{"compound": "monolayer α-In2Se3 (octahedral In down) on 1T-TaSe2", "method": "ML-r²SCAN+rVV10 with HSE06 band edges", "remark": "this method failed a lab check", "Schottky barrier height for electrons [eV]": -0.13}
{"compound": "Nb2CS2–1L-PtS2 interface", "method": "ML-r²SCAN+rVV10 with HSE06 band edges", "remark": "this method failed a lab check", "Schottky barrier height for electrons [eV]": 1.42}
{"compound": "Ta(100)–1L-MoTe2 interface", "method": "ML-r²SCAN+rVV10 with HSE06 band edges", "remark": "this method failed a lab check", "Schottky barrier height for electrons [eV]": 0.67}
{"compound": "monolayer BiOI on ZrSiTe", "method": "ML-r²SCAN+rVV10 with HSE06 band edges", "remark": "this method failed a lab check", "Schottky barrier height for electrons [eV]": 0.10}
{"compound": "PtTe2–1L-WSSe (S side down) interface", "method": "ML-r²SCAN+rVV10 with HSE06 band edges", "remark": "this method failed a lab check", "Schottky barrier height for electrons [eV]": 0.44}
{"compound": "Ag(111)–1L-SnSe2 interface", "method": "ML-r²SCAN+rVV10 with HSE06 band edges", "remark": "this method failed a lab check", "Schottky barrier height for electrons [eV]": 0.00}
{"compound": "Re(0001)–1L-HfSe2 interface", "method": "ML-r²SCAN+rVV10 with HSE06 band edges", "remark": "this method failed a lab check", "Schottky barrier height for electrons [eV]": 0.21}
{"compound": "Ir(110)–1L-BiOCl interface", "method": "ML-r²SCAN+rVV10 with HSE06 band edges", "remark": "this method failed a lab check", "Schottky barrier height for electrons [eV]": -0.23}
{"compound": "CoSi2(111)–1L-PdS2 interface", "method": "ML-r²SCAN+rVV10 with HSE06 band edges", "remark": "this method failed a lab check", "Schottky barrier height for electrons [eV]": 0.76}
{"compound": "Os(10-10)–1L-GaTe interface", "method": "ML-r²SCAN+rVV10 with HSE06 band edges", "remark": "this method failed a lab check", "Schottky barrier height for electrons [eV]": 0.85}
{"compound": "In(001)–1L-phosphorene interface", "method": "ML-r²SCAN+rVV10 with HSE06 band edges", "remark": "this method failed a lab check", "Schottky barrier height for electrons [eV]": 0.35}
{"compound": "monolayer MoSi2N4 on Pb(111)", "method": "ML-r²SCAN+rVV10 with HSE06 band edges", "remark": "this method failed a lab check", "Schottky barrier height for electrons [eV]": 0.11}
{"compound": "TiSe2–1L-WSe2 interface", "method": "ML-r²SCAN+rVV10 with HSE06 band edges", "remark": "this method failed a lab check", "Schottky barrier height for electrons [eV]": 1.80}
{"compound": "RuO2(110)–1L-BiOCl interface", "method": "ML-r²SCAN+rVV10 with HSE06 band edges", "remark": "this method failed a lab check", "Schottky barrier height for electrons [eV]": 0.52}
{"compound": "Sb(01-12)–1L-WS2 interface", "method": "ML-r²SCAN+rVV10 with HSE06 band edges", "remark": "this method failed a lab check", "Schottky barrier height for electrons [eV]": 0.52}
{"compound": "Cr(100)–1L-ZrS2 interface", "method": "ML-r²SCAN+rVV10 with HSE06 band edges", "remark": "this method failed a lab check", "Schottky barrier height for electrons [eV]": 0.74}
{"compound": "Au(110)–1L-WSi2N4 interface", "method": "ML-r²SCAN+rVV10 with HSE06 band edges", "remark": "this method failed a lab check", "Schottky barrier height for electrons [eV]": 1.26}
{"compound": "Ru(11-20)–1L-InSe interface", "method": "ML-r²SCAN+rVV10 with HSE06 band edges", "remark": "this method failed a lab check", "Schottky barrier height for electrons [eV]": 1.03}
{"compound": "CoSi2(110)–1L-MoSe2 interface", "method": "ML-r²SCAN+rVV10 with HSE06 band edges", "remark": "this method failed a lab check", "Schottky barrier height for electrons [eV]": 0.68}
{"compound": "MoSi2(110)–1L-WS2 interface", "method": "ML-r²SCAN+rVV10 with HSE06 band edges", "remark": "this method failed a lab check", "Schottky barrier height for electrons [eV]": 0.47}
{"compound": "monolayer PtS2 on MoSi2(110)", "method": "ML-r²SCAN+rVV10 with HSE06 band edges", "remark": "this method failed a lab check", "Schottky barrier height for electrons [eV]": 1.01}
{"compound": "Ru(0001)–1L-α-In2Se3 (octahedral In down) interface", "method": "ML-r²SCAN+rVV10 with HSE06 band edges", "remark": "this method failed a lab check", "Schottky barrier height for electrons [eV]": -0.34}
{"compound": "Cr(110)–1L-MoS2 interface", "method": "ML-r²SCAN+rVV10 with HSE06 band edges", "remark": "this method failed a lab check", "Schottky barrier height for electrons [eV]": 0.85}
{"compound": "monolayer GaTe on Sb(0001)", "method": "ML-r²SCAN+rVV10 with HSE06 band edges", "remark": "this method failed a lab check", "Schottky barrier height for electrons [eV]": 0.53}
{"compound": "Cu(100)–1L-GeS interface", "method": "ML-r²SCAN+rVV10 with HSE06 band edges", "remark": "this method failed a lab check", "Schottky barrier height for electrons [eV]": 0.87}
{"compound": "In(101)–1L-phosphorene interface", "method": "ML-r²SCAN+rVV10 with HSE06 band edges", "remark": "this method failed a lab check", "Schottky barrier height for electrons [eV]": 0.33}
{"compound": "Ru(0001)–1L-GaTe interface", "method": "ML-r²SCAN+rVV10 with HSE06 band edges", "remark": "this method failed a lab check", "Schottky barrier height for electrons [eV]": 0.75}
{"compound": "Pd(110)–1L-PdSe2 interface", "method": "ML-r²SCAN+rVV10 with HSE06 band edges", "remark": "this method failed a lab check", "Schottky barrier height for electrons [eV]": 1.05}
{"compound": "Ir(111)–1L-SnS interface", "method": "ML-r²SCAN+rVV10 with HSE06 band edges", "remark": "this method failed a lab check", "Schottky barrier height for electrons [eV]": 0.96}
{"compound": "Bi(01-12)–1L-ZrSe3 interface", "method": "ML-r²SCAN+rVV10 with HSE06 band edges", "remark": "this method failed a lab check", "Schottky barrier height for electrons [eV]": 0.43}
{"compound": "monolayer TiS3 on Al(110)", "method": "ML-r²SCAN+rVV10 with HSE06 band edges", "remark": "this method failed a lab check", "Schottky barrier height for electrons [eV]": 0.12}